Values estimated by a neural network for known or invented materials (not calculations)

MoRh2Mg3Ca2 (space group Cm) / ML-r2SCAN meta-GGA / elastic modulus c66 27.8 GPa
Al3ZnPt4Hf2 (space group P-4m2) / ML-r2SCAN meta-GGA / elastic modulus c66 82.0 GPa
Ga12Zn4Y3La (space group P-1) / ML-r2SCAN meta-GGA / elastic modulus c66 51.9 GPa
Mg2ZrV2In2Ga (space group P4/mmm) / ML-r2SCAN meta-GGA / elastic modulus c66 53.5 GPa
ZrCu5P2 (space group Immm) / ML-r2SCAN meta-GGA / elastic modulus c66 67.0 GPa
Ba4FeGe3 (space group Pmm2) / ML-r2SCAN meta-GGA / elastic modulus c66 22.9 GPa
V5MoAu2 (space group P-4m2) / ML-r2SCAN meta-GGA / elastic modulus c66 76.4 GPa
Hf4Ti5S (space group C2/m) / ML-r2SCAN meta-GGA / elastic modulus c66 59.5 GPa
ZrDy2S5 (space group Pnma) / ML-r2SCAN meta-GGA / elastic modulus c66 51.5 GPa
As12O13 (space group P1) / ML-r2SCAN+U / elastic modulus c66 11.6 GPa
FeIr6Sn (space group P4/mmm) / ML-r2SCAN meta-GGA / elastic modulus c66 169.0 GPa
NiHf4Ge (space group I422) / ML-r2SCAN meta-GGA / elastic modulus c66 32.6 GPa
ZrCu2Si2 (space group I4/mmm) / ML-r2SCAN meta-GGA / elastic modulus c66 80.0 GPa
Nd3TlTe2 (space group C2/m) / ML-r2SCAN meta-GGA / elastic modulus c66 27.3 GPa
Cr4SbIrO12 (space group P4/mnc) / ML-r2SCAN+U / elastic modulus c66 215.9 GPa
Al3NaO5 (space group Pbam) / ML-r2SCAN meta-GGA / elastic modulus c66 105.2 GPa
VTaAg6O8 (space group P-4m2) / ML-r2SCAN+rVV10 and r2SCAN / elastic modulus c66 15.2 GPa
HfCuTlS3 (space group Cmcm) / ML-r2SCAN+rVV10 / elastic modulus c66 26.1 GPa
Sn2Zn2La3 (space group Immm) / ML-r2SCAN meta-GGA / elastic modulus c66 50.2 GPa
Pt3CoY2Ge4 (space group P-4m2) / ML-r2SCAN meta-GGA / elastic modulus c66 34.7 GPa
Zr9Mn4V2Co2Sn3 (space group Pm) / ML-r2SCAN meta-GGA / elastic modulus c66 61.2 GPa
Co2TiLa (space group Amm2) / ML-r2SCAN meta-GGA / elastic modulus c66 35.7 GPa
Rh2DyGe2 (space group I4/mmm) / ML-r2SCAN meta-GGA / elastic modulus c66 101.0 GPa
IrNiCrV (space group Pmmm) / ML-r2SCAN meta-GGA / elastic modulus c66 168.8 GPa
RhCoMg4Gd2 (space group Amm2) / ML-r2SCAN meta-GGA / elastic modulus c66 48.2 GPa
SrY2Ti3O10 (space group Fdd2) / ML-r2SCAN meta-GGA / elastic modulus c66 79.0 GPa
Os12ZnAl7Mn4 (space group Pm) / ML-r2SCAN meta-GGA / elastic modulus c66 124.6 GPa
C6H4CuCl3O2Se (space group C2/m) / ML-r2SCAN+rVV10 / elastic modulus c66 6.1 GPa
Bi10Tc2Te3I5 (space group P-1) / ML-r2SCAN+rVV10 / elastic modulus c66 10.1 GPa
FeInCoSc (space group Pmmm) / ML-r2SCAN meta-GGA / elastic modulus c66 67.2 GPa
Ra2HfTiO6 (space group P4mm) / ML-r2SCAN meta-GGA / elastic modulus c66 110.9 GPa
Cs2Hg6O7 (space group C2/m) / ML-r2SCAN meta-GGA / elastic modulus c66 10.9 GPa